Surrogate-model predictions

{"formula": "P6/mmm TaB2(0001) on I4/mcm CuAl2(211)", "xc": "estimated r2SCAN+rVV10", "ideal work of separation (W_sep) [J/m^2]": 4.15}
{"formula": "Nb5Ge3 (101)/bcc W (110)", "xc": "estimated r2SCAN+rVV10", "ideal work of separation (W_sep) [J/m^2]": 4.71}
{"formula": "Y4C5 (110)/SrCaSn (100)", "xc": "estimated r2SCAN+rVV10", "remark": "this method failed a lab check: work of separation", "ideal work of separation (W_sep) [J/m^2]": 1.15}
{"formula": "ZnGeO3 (0001)/ZnTe (111)A", "xc": "estimated r2SCAN+rVV10", "ideal work of separation (W_sep) [J/m^2]": 0.68}
{"formula": "PtSn2 (111)/MgO2H2 (0001)", "xc": "estimated r2SCAN+rVV10", "remark": "this method failed a lab check: work of separation", "ideal work of separation (W_sep) [J/m^2]": 0.25}
{"formula": "VN (100)/BaAgSb (0001)", "xc": "estimated r2SCAN+rVV10", "remark": "this method failed a lab check: work of separation", "ideal work of separation (W_sep) [J/m^2]": 0.47}
{"formula": "SnO2 (110) (rutile type) covered by CoAl (110)", "xc": "estimated r2SCAN+rVV10", "remark": "this method failed a lab check: a work of adhesion's change between two substrates", "separation work [J/m^2]": 2.15}
{"formula": "Mg-terminated MgB2 (0001) (aluminium diboride type) covered by Pd (111)", "xc": "estimated r2SCAN+rVV10", "remark": "this method has passed no lab check, and failed one on pairs that react", "separation work [J/m^2]": 4.05}
{"formula": "AuSn4 (001)/TaN (10-10) (P-6m2)", "xc": "estimated r2SCAN+rVV10", "ideal work of separation (W_sep) [J/m^2]": 0.86}
{"formula": "Nb5Si3 (101)/K2SO4 (100)", "xc": "estimated r2SCAN+rVV10", "remark": "this method failed a lab check: work of separation", "ideal work of separation (W_sep) [J/m^2]": 0.78}
{"formula": "Zr5Ge3 (10-10)/CuGaSe2 (110)", "xc": "estimated r2SCAN+rVV10", "remark": "this method failed a lab check: work of separation", "ideal work of separation (W_sep) [J/m^2]": 2.51}
{"formula": "TaBO4 (100)/CuGaSe2 (101)", "xc": "estimated r2SCAN+rVV10", "ideal work of separation (W_sep) [J/m^2]": 0.51}
{"formula": "Pb (111)/CdCl2 (0001)", "xc": "estimated r2SCAN+rVV10", "remark": "this method failed a lab check: work of separation", "ideal work of separation (W_sep) [J/m^2]": 0.22}
{"formula": "Ir (100)/NaYS2 (10-14)", "xc": "estimated r2SCAN+rVV10", "remark": "this method failed a lab check: work of separation", "ideal work of separation (W_sep) [J/m^2]": 1.72}
{"formula": "RuB2 (110)/HfRu (111)", "xc": "estimated r2SCAN+rVV10", "ideal work of separation (W_sep) [J/m^2]": 4.46}
{"formula": "cubic GeTe (110)/CuInSe2 (103)", "xc": "estimated r2SCAN+rVV10", "ideal work of separation (W_sep) [J/m^2]": 0.55}
{"formula": "ScSb (100)/Pr2O2Se (01-11)", "xc": "estimated r2SCAN+rVV10", "remark": "this method failed a lab check: work of separation", "ideal work of separation (W_sep) [J/m^2]": 0.97}
{"formula": "HoRh (110)/Fe2B (211)", "xc": "estimated r2SCAN+rVV10", "ideal work of separation (W_sep) [J/m^2]": 3.38}
{"formula": "Sr2PdO3 (001)/Bi2O2Se (103)", "xc": "estimated r2SCAN+rVV10", "ideal work of separation (W_sep) [J/m^2]": 0.64}
{"formula": "Pm-3m TiTc(110) on Fm-3m Cu(110)", "xc": "estimated r2SCAN+rVV10", "ideal work of separation (W_sep) [J/m^2]": 3.85}
{"formula": "Ir (100)/NiAl (111)", "xc": "estimated r2SCAN+rVV10", "ideal work of separation (W_sep) [J/m^2]": 4.98}
{"formula": "TiB (210) (FeB type) covered by Pt3Sn (111)", "xc": "estimated r2SCAN+rVV10", "remark": "this method has passed no lab check, and failed one on pairs that react", "separation work [J/m^2]": 3.99}
{"formula": "TaO2 (110)/Pt3Te4 (0001)", "xc": "estimated r2SCAN+rVV10", "ideal work of separation (W_sep) [J/m^2]": 0.58}
{"formula": "LiPd (10-10)/MgBr2 (0001)", "xc": "estimated r2SCAN+rVV10", "remark": "this method failed a lab check: work of separation", "ideal work of separation (W_sep) [J/m^2]": 0.47}